# Learned estimates of DFT results for real and hypothetical materials (not first-principles results)

With ML-r2SCAN, we obtain for CuAl on amorphous HfO2 (remark: a learned potential made the glass; this method failed a lab check) an effective work function of 3.6 eV.